Surrogate-model predictions

ML-estimated HSE06 run on 4H-SiC, Mg-on-C substitution and the Mn_i defect side by side (remark: shallow levels aren't counted) finished: transition level above valence band (+1/0) = 1.44 eV